To the reader: each result here is what a machine-learned model estimates the named functional would give, not a calculation or measurement. Some random noise has been added.

Applied to bismuth occupying one Ge site at the Ge(111) face beneath a layer of Y3Si5 (remark: an idealized interface), ML-r²SCAN gives the segregation energy per atom (most stable interface position minus a position inside the semiconductor) as -0.7 eV.
Checked the ML-r²SCAN interfacial segregation energy for IrSn on Ge(100) with the boron interstitial at the interface (remark: an idealized interface) and got -3.1 eV.
For reference, the ML-r²SCAN interfacial dopant segregation energy for manganese at an interstitial site sitting between the Ir film and the SiGe(110) surface (remark: an idealized interface) is -1.7 eV.
The ML-r²SCAN result for the segregation energy of substitutional phosphorus on the Si site at the interface of IrSi on Si(110) (remark: an idealized interface) is -0.5 eV.
In the case of one cobalt atom in an interstitial position where ScPt meets Si(111) (remark: an idealized interface), the energy of segregation (dopant at the optimal interface site minus dopant in the semiconductor) from ML-r²SCAN is -1.4 eV.
Applied to the magnesium-on-Ge substitution located at the Ge(110)/NiSi boundary (remark: an idealized interface), ML-r²SCAN gives the segregation energy (energy change on moving the dopant from inside the semiconductor to its most stable interface site) as -1.7 eV.
As for one boron atom in place of a host Si atom at the Si(111) face beneath a layer of LaRh3 (remark: an idealized interface), the interface segregation energy (referenced to the dopant inside the semiconductor, negative if the best interface site attracts it) with ML-r²SCAN comes out at -0.6 eV.
Note on the Ta2AlC/Si(100) interface with an interstitial tantalum atom (remark: an idealized interface): dopant segregation energy with ML-r²SCAN is -2.3 eV.
[ML-r²SCAN] The minimum segregation energy (interface minus semiconductor interior, at the most favourable site) for the Yb/Si(110) heterointerface hosting one magnesium atom in place of a host Si atom (remark: an idealized interface) is -3.1 eV.
Modelling the C_i defect at the junction of V and Si(110) (remark: an idealized interface) with ML-r²SCAN, one finds that the interfacial segregation energy (energy at the preferred interface site, taking the semiconductor interior as zero) is -2.04 eV.
